ML-r2SCAN predicts that Fe2MnAg (space group P4/mmm) has a predicted bandgap energy of 0.0 eV.